These calculated values have been blurred a little, so none is exact

With approximate HSE06, we obtain for the strontium–aluminum complex (Sr<sub>Hf</sub>–Al<sub>Hf</sub>) in o-HfO<sub>2</sub> [Pca2<sub>1</sub>] (remark: the host may rearrange around Al_Hf–Sr_Hf(0)) an association energy (> 0 is attractive) for (Al<sub>Hf</sub>-Sr<sub>Hf</sub>)<sup>0</sup> formed from Al<sub>Hf</sub><sup>0</sup> + Sr<sub>Hf</sub><sup>0</sup> of 1.22 eV. With approximate HSE06, we obtain for the hydrogen–iron complex (H<sub>i</sub>–Fe<sub>Ga</sub>) in monoclinic Ga<sub>2</sub>O<sub>3</sub> an association energy (> 0 is attractive) for neutral pair from neutral constituents of 1.49 eV.